## Ba$_2$BN$_2$I [P2$_1$/m]
ML-DFT-r2SCAN results
band gap pressure coefficient: 63 meV/GPa

## Ga$_4$BaO$_7$ [P312]
ML-r2SCAN shifted to the HSE06 gap results
energy at which direct absorption first reaches 1 per micrometre: 4.70 eV

## C$_2$H$_9$N$_4$O$_4$AsS [P-1]
ML-r2SCAN+rVV10 shifted to the HSE06 gap results
energy at which direct absorption first reaches 10 per micrometre: 4.76 eV

## junction between Si$_{1-x}$Ge$_x$ (x = 0.25) and Si$_{1-x}$Ge$_x$ (x = 0.5) (substrate: Si(001))
ML-HSE06 with spin–orbit coupling results
predicted band gap of Si$_{0.5}$Ge$_{0.5}$: 0.77 eV